Machine-learning estimates, not calculations

We ran ML-predicted HSE06 on a complex of a P_C substitution and a Re atom occupying a C site in 4H-SiC and found that its binding energy associated with P_C(+1) + Re_C(0) → P_C–Re_C(+1) is 0.05 eV.
We ran ML-estimated HSE06 on Mn substituting for Hf adjacent to the H interstitial in monoclinic HfO2 [P21/c] (remark: shallow levels aren't counted) and found that its +1/0 level below the conduction band minimum is 4.24 eV.